Estimates for ideal, clean interfaces

[ML-estimated r2SCAN+rVV10] orthorhombic MoP2(111)/hexagonal Pt2Ge(10-11) interface: work of separation = 2.8 J/m²
[ML-estimated r2SCAN+rVV10] P42/mnm CrO2(110) on I41md NbAs(103): work of separation = 1.46 J/m²
[ML-estimated r2SCAN+rVV10] L12 HfIr3(100)/CsCl-type PrCd(110) interface: work of separation = 4.13 J/m²
[ML-estimated r2SCAN+rVV10] Au(001) on top of zircon-structured YVO4(110) (remark: this method failed a lab check: a work of adhesion's change between two substrates): work of separation = 0.57 J/m²
[ML-estimated r2SCAN+rVV10] CuAu(101) on top of CrB-structured NbB(111) (remark: this method has passed no lab check, and failed one on pairs that react): work of separation = 3.21 J/m²
[ML-estimated r2SCAN+rVV10] P2/c Lu2WO6(101) on Pnma CaTiO3(001): work of separation = 1.81 J/m²
[ML-estimated r2SCAN+rVV10] monoclinic MoO2(10-1)/orthorhombic PbBr2(001) interface (remark: this method failed a lab check: work of separation): work of separation = 0.34 J/m²
[ML-estimated r2SCAN+rVV10] cubic PbS(100)/chalcopyrite MgGeP2(001) interface: work of separation = 0.76 J/m²
[ML-estimated r2SCAN+rVV10] tetragonal ZnP2(001)/tetragonal KAlF4(001) interface: work of separation = 0.23 J/m²
[ML-estimated r2SCAN+rVV10] Ta(110) on top of O-terminated delafossite-structured PtCoO2(01−11) (remark: this method has passed no lab check, and failed one on pairs that react): work of separation = 4.49 J/m²
[ML-estimated r2SCAN+rVV10] scheelite-type HfGeO4(001)/anti-Ruddlesden–Popper Ca4Bi2O(001) interface: work of separation = 0.77 J/m²
[ML-estimated r2SCAN+rVV10] rhombohedral ZnSnF6(01-12)/rhombohedral MgPdF6(01-12) interface: work of separation = 1.07 J/m²
[ML-estimated r2SCAN+rVV10] P-421m AgYTe2(100) on Fm-3m NaH(100): work of separation = 0.2 J/m²
[ML-estimated r2SCAN+rVV10] cubic Na2S(110)/orthorhombic K2Se3(110) interface: work of separation = 0.39 J/m²
[ML-estimated r2SCAN+rVV10] trigonal La2O3(0001)/cubic K2PdCl6(110) interface: work of separation = 0.58 J/m²
[ML-estimated r2SCAN+rVV10] Bi(0001) on top of GeO2(101) (rutile type) (remark: this method failed a lab check: a work of adhesion's change between two substrates): work of separation = 0.48 J/m²
[ML-estimated r2SCAN+rVV10] Cu3Au(111) on TiB(210) (FeB structure) (remark: this method has passed no lab check, and failed one on pairs that react): work of separation = 3.49 J/m²
[ML-estimated r2SCAN+rVV10] P63/mmc Ti2GaC(0001) on P-3m1 Ba3MgNb2O9(01-11) (remark: this method failed a lab check: work of separation): work of separation = 2.78 J/m²
[ML-estimated r2SCAN+rVV10] tetragonal MoSi2(001)/TaN(10-10) (P-6m2) interface: work of separation = 1.93 J/m²
[ML-estimated r2SCAN+rVV10] hexagonal MoC(11-20)/tetragonal CsAgO(110) interface (remark: this method failed a lab check: work of separation): work of separation = 1.11 J/m²
[ML-estimated r2SCAN+rVV10] orthorhombic HfSi2(010)/ferroelectric orthorhombic ZrO2(100) interface (remark: this method failed a lab check: work of separation): work of separation = 2.46 J/m²
[ML-estimated r2SCAN+rVV10] tetragonal W5Si3(110)/cubic LiZn(110) interface: work of separation = 2.81 J/m²
[ML-estimated r2SCAN+rVV10] monoclinic Ni3Sn4(20-1)/trigonal TiSe2(0001) interface: work of separation = 0.77 J/m²
[ML-estimated r2SCAN+rVV10] α-Th(111)/tetragonal SnO2(100) interface (remark: this method failed a lab check: work of separation): work of separation = 5 J/m²